Neural-network predictions (not first-principles results)

Formula	Symmetry	Case	Method	Remark	Result
Fr3Rb4Ti4V3Pt6Se31	P1, triclinic	-	ML-r²SCAN+rVV10	-	effective mass (holes) 2.35 mₑ
amorphous Al55Si45 oxynitride with 45% N	-	-	ML-DFT (r2SCAN)	a learned potential made the glass	ε(0) 8.3
Zr6Sc8Zn8CoIr2Rh4	P-1, triclinic	-	ML-DFT (r2SCAN)	-	predicted bandgap 0.00 eV
TaNb4B6	Amm2, orthorhombic	-	ML-DFT (r2SCAN)	-	B_0 285 GPa
Fm-3m Mg2Ge(110) on Cmc21 Si2N2O(100)	-	-	ML-r²SCAN+rVV10	this method failed a lab check	work of interfacial separation 2.65 J/m2
Be4Si2BPN8	P1, triclinic	-	ML-DFT (r2SCAN)	-	low-frequency dielectric constant 8.7
junction between ZnS1−xSex (x = 0.8125) and Ge on a (001) GaAs0.875P0.125 substrate	-	-	ML-HSE06 + spin-orbit coupling	this method failed a lab check	VBO (ZnS0.1875Se0.8125 relative to Ge) -1.59 eV
K2Pd3Sb(0001)	R-3m, rhombohedral	-	an ML model of the study of adsorption in HSE06 (starting from r²SCAN's structures)	-	H adsorption energy (HSE06) -0.52 eV
lithium yttrium iodide(010)	Pmm2, orthorhombic	-	ML-r²SCAN+rVV10	-	E_surf 0.19 J/m2
1L-TiS3 supported on Ga (010)	-	-	ML-r²SCAN+rVV10	-	unrelaxed work of adhesion 1.04 J/m2
Ti6IrMn	Amm2, orthorhombic	-	ML-DFT (r2SCAN)	-	B_0 134 GPa
P63mc ZnO(10-10) on P42/mnm SnO2(101), fit 4	-	-	ML-r²SCAN+rVV10 with HSE06 band edges	-	VBO (ZnO relative to SnO2) 0.68 eV
Sr2Si5N8	Pmn2_1, orthorhombic	N on the Si site	ML-r²SCAN with HSE06 band edges	further charges may be stable	transition level ε(0/+) measured from the VBM 1.15 eV
crystalline Cd/amorphous Al2O3 stack, with 2 O/nm² at the interface	-	-	ML-DFT (r2SCAN)	a learned potential made the glass	unrelaxed W_sep 1.96 J/m2
Pb4Sn2PSbO13(001)	P2_1, monoclinic	-	ML-DFT (r2SCAN)	-	valence band maximum below the vacuum level 6.37 eV
MgZr6SbC3	Cm, monoclinic	-	ML-DFT (r2SCAN)	-	plasma frequency 2.36 eV
BaTi3AlCu2Re2Ag4	Cm, monoclinic	-	ML-DFT (r2SCAN)	-	plasma frequency 2.66 eV
junction between InxGa1−xP (x = 0.25) and InxAl1−xP (x = 0.75) on a (110) Ge substrate	-	-	ML-HSE06 + spin-orbit coupling	this method failed a lab check	VBO (In0.25Ga0.75P relative to In0.75Al0.25P) 0.04 eV
F in Ir at 750 K	-	-	ML-DFT (r2SCAN)	-	free energy of solute segregation to grain boundaries -1.49 eV
La2S3	Cmc21	-	ML-HSEsol	-	high-frequency dielectric constant 6.18
MnCuZn6(112)	P4/mmm, tetragonal	-	ML-DFT (r2SCAN)	-	r²SCAN ΔE_ads(O) 0.00 eV
YTaO4	P2/c	Br on O's site	ML-r²SCAN with HSE06 band edges	further charges may be stable	transition level ε(0/+) measured from the VBM 4.63 eV
Al(NO3)3	R-3, rhombohedral	-	ML-hybrid DFT (HSE06)	-	predicted bandgap 5.21 eV
Au2SiS3	P21/c	Au on Si's site	ML-r²SCAN+rVV10 with HSE06 band edges	further charges may be stable	transition level ε(0/+) measured from the VBM 0.31 eV